Machine-learning estimates, not calculations

Calculations on Ag_C + V_C complex, q = +1 in C (diamond-cubic) with surrogate HSE06 yield a diffusion barrier of 8.69 eV.
With ML-HSE06, we obtain for the Ge_Zr-Re_Zr complex in m-ZrO2 a neutral complex dissociation energy of 0.19 eV.
With surrogate HSE06, we obtain for the B-on-W substitution paired with an extra O atom between lattice sites at nearest-neighbour distance in 2H-WSe2 (remark: shallow levels aren't counted) a -1/-2 thermodynamic level (from VBM) of 0.85 eV.
Calculations on the Y_In substitutional defect paired with Ca substituting for Zn at nearest-neighbour distance in InGaZnO4 in P2/m (an ordered alloy) with surrogate HSE06 yield a fixed-charge binding energy (q = +1) of 0.08 eV.
With ML-estimated HSE06, we obtain for an extra Si atom between lattice sites and Pt on the Si sublattice side by side in diamond cubic Si in Fd-3m an association energy for Pt_Si(0) + Si_i(0) → Pt_Si–Si_i(0) of 2.51 eV.
Calculations on Fe on In's site next to Mg on In's site in zinc-blende InP with ML-predicted HSE06 yield a binding energy of the pair in charge state 0 of 0.22 eV.
Calculations on substitutional Ta on the Ga sublattice paired with a Zr_Ga substitution in wurtzite GaN with ML-HSE06 yield a neutral complex dissociation energy of 0.4 eV.
Calculations on vacancy-mediated Bi_Si (V_Si partner) in charge state -1 in SiC (4H) with estimated r2SCAN yield a long-range migration barrier of 4.31 eV.